Rough figures, taken from calculations and perturbed at random

Al2O3, -3 state of N on interstitial sites, corundum by approximate r2SCAN → activation energy for migration (in all three dimensions) 2.36 eV
orthorhombic Si2N2O, interstitial C, q = -2 by approximate r2SCAN → migration energy (along [0 0 1]) 2.2 eV
CaF2, Cr in interstitial configuration in the +1 charge state, fluorite-type, unpaired electrons: 5 by approximate HSE06 (remark: r2SCAN's barrier changed by -0.31 eV from the smaller supercell to the larger, so it may not be converged in the cell's size) → migration barrier (in all three dimensions) 1.32 eV
SnO2, +3 state of interstitially diffusing Al, rutile by approximate HSE06 → migration energy (along [0 0 1]) 0.18 eV
Si3N4, Cr interstitial in the +1 charge state, β-phase, unpaired electrons: 5 by approximate HSE06 → migration barrier (along [0 0 1]) 0.65 eV
HfO2 (P21/c), migration of interstitial S, monoclinic, charge -2 by approximate HSE06 (remark: r2SCAN's barrier changed by +0.62 eV from the smaller supercell to the larger, so it may not be converged in the cell's size; The r2SCAN search in 240 sites also met a path whose top is at only about 1.2 eV) → hopping barrier for long-range diffusion (within the (1 0 0) plane) 1.46 eV
SiGe (F-43m), Ta in interstitial configuration in charge state 0, ordered zinc-blende, unpaired electrons: 1 by approximate r2SCAN (remark: If the spin changes on the way, to 3 unpaired electrons, the barrier in r2SCAN could be as low as 2.05 eV; If the spin changes on the way, to 3 unpaired electrons, the barrier in HSE06 could be as low as 2.01 eV) → migration enthalpy (in all three dimensions) 2.54 eV
ZrSiO4 (I41/amd), Ni atom at an interstitial site with charge +2, zircon-type, unpaired electrons: 2 by approximate r2SCAN → hopping barrier for long-range diffusion (along [0 0 1]) 0.65 eV
ZnS, mobile interstitial Ta in charge state +4, zinc-blende, unpaired electrons: 1 by approximate r2SCAN (remark: In r2SCAN a form with the displaced host atom further from the guest, or the host further rearranged, lies up to 0.2 eV below the lowest compact form) → activation energy for migration (in all three dimensions) 0.65 eV
WSe2, interstitial P with charge +1, bulk 2H by approximate r2SCAN (remark: r2SCAN's barrier changed by +0.12 eV from the smaller supercell to the larger, so it may not be converged in the cell's size; At the lowest form or the saddle a carrier is only weakly bound, and spreads over much of the supercell) → migration barrier (within the (0 0 1) plane) 1.64 eV
ZnTe (F-43m), Ti migration by the interstitial mechanism, zinc-blende, charge +2, unpaired electrons: 2 by approximate r2SCAN → rate-limiting migration barrier (in all three dimensions) 1.07 eV
wurtzite AlN, As_int carrying total charge -1 by approximate HSE06 → migration barrier (in all three dimensions) 1.63 eV
zinc-blende GaSb, diffusing La interstitials in the +3 charge state by approximate HSE06 → rate-limiting migration barrier (in all three dimensions) 1.72 eV
GaAs, P_As bound to a nearest-neighbour As vacancy in the -1 charge state, zinc-blende by approximate r2SCAN → migration barrier (in all three dimensions) 2.02 eV
wurtzite BeO, -3 state of Li(Be) diffusing via V(Be) by approximate r2SCAN (remark: The guest and the vacancy have formal charges of one sign, so they may repel, and be kept together only by the definition) → kinetic barrier to long-range diffusion (within the (0 0 1) plane) 1.85 eV
Sc2O3, Cu in interstitial configuration carrying total charge +2, bixbyite, unpaired electrons: 1 by approximate r2SCAN → migration energy (in all three dimensions) 0.77 eV
Ge (Fd-3m), S_i in the 0 charge state, diamond-cubic by approximate r2SCAN → kinetic barrier to long-range diffusion (in all three dimensions) 1.73 eV
YOF (R-3m), K migration by the interstitial mechanism, rhombohedral, charge +1 by approximate HSE06 → migration energy (within the (0 0 1) plane) 2.42 eV
MoS2 (P63/mmc), Co migration by the interstitial mechanism, bulk 2H, charge +1, unpaired electrons: 2 by approximate r2SCAN → kinetic barrier to long-range diffusion (within the (0 0 1) plane) 0.35 eV
garnet Y3Al5O12, In on interstitial sites [+3] by approximate r2SCAN → kinetic barrier to long-range diffusion (in all three dimensions) 1.68 eV
wurtzite GaN, mobile interstitial H carrying total charge +1 by approximate r2SCAN → rate-limiting migration barrier (within the (0 0 1) plane) 0.87 eV
BN (F-43m), hafnium migration by the vacancy mechanism, zinc-blende, on B's site, paired with a vacancy of B, charge -2 by approximate r2SCAN → hopping barrier for long-range diffusion (in all three dimensions) 5.22 eV
zinc-blende BAs, 0 state of interstitial O atoms by approximate HSE06 → migration barrier (in all three dimensions) 2.27 eV
ZrO2, S_O–V_O pair [+2], monoclinic by approximate r2SCAN → kinetic barrier to long-range diffusion (within the (1 0 0) plane) 2.4 eV